Estimated by a model fitted to DFT

| formula | method | ideal work of separation (W_sep) [J/m²] |
|---|---|---|
| NbSb2 (10-1)/NbIr (101) | ML-predicted r²SCAN+rVV10 | 2.57 |